Properties predicted by machine learning for materials that may not exist:

With ML-r²SCAN, we obtain for N2Pd4Ge3As [P-1] a bulk-to-shear modulus ratio of 3.04.
With ML-HSE06, we obtain for ordered Hg₀.₅Mg₀.₅O [P-1] an estimated band gap with SOC of 3.07 eV.
Calculations on Zr3Fe3N [Fd-3m] with ML-r²SCAN yield an absolute value of the spin polarization at E_F of 14.5 %.
With ML-r²SCAN, we obtain for Pd₉Sn₁₂In₂CaSr₆ [P1] a C13 of 53 GPa.
Calculations on Sr₄P₂Te [Pm] (at 300 K) with ML-r2SCAN+rVV10 yield a percentage share of four-phonon interactions in the scattering of heat-conducting phonons of 7.6.
Calculations on a tetragonal MoO₂(001) contact to cubic GaAs(100) with ML-r2SCAN+rVV10 with HSE06 band edges (remark: this method failed a lab check) yield a hole Schottky barrier of 0.32 eV.
Calculations on ScTaZn2SnPd7 [I4/mmm] with ML-r²SCAN yield an imaginary dielectric function ε_2 (interband only) at 1 eV of 33.3.
With ML-HSE06 + spin-orbit coupling, we obtain for the interface of GaAsP (P fraction 0.0625) with Si₀.₈₇₅Ge₀.₀₉₃₇₅Sn₀.₀₃₁₂₅ on GaP(001) an estimated band gap E_g of Si₀.₈₇₅Ge₀.₀₉₃₇₅Sn₀.₀₃₁₂₅ of 1.06 eV.
Calculations on BaLaBi [I4/mmm] with ML-r2SCAN+rVV10 yield an imaginary dielectric function ε_2 (interband only) at 3 eV of 11.4.
Calculations on In₃Pd₂RhBa₃ [I4/m] with ML-r²SCAN yield a C11 of 59 GPa.
Calculations on a Se-on-Pb antisite in ordered PbSe₀.₂₅S₀.₇₅ [R-3m] (in the growth that favours it most) with ML-r2SCAN with HSE06 band edges (remark: further charges may be stable) yield a defect formation energy at the valence band maximum (q = -1) of 1.82 eV.
Calculations on Ti₅ON₃ [R3] with ML-r²SCAN yield an E_coh of 6.46 eV atom⁻¹.